A fitted model's guesses for known or invented materials (not first-principles results)

hexagonal Ti3Se4(10-10)/tetragonal SrMoO4(001) interface by ML-r²SCAN+rVV10 (remark: this method failed a lab check) → work of separation 1.2 J/m²
orthorhombic Cu3Al(001)/cubic NaCl(100) interface, coincidence cell 2 by ML-r²SCAN+rVV10 (remark: this method failed a lab check) → work of separation 0.4 J/m²